Formula; Method; Remark; Formation energy [eV per atom]
amorphous Zr-Al-La-O (cation ratio Zr:Al:La = 52:38:10); ML-r2SCAN+rVV10; a learned potential made the glass; -3.53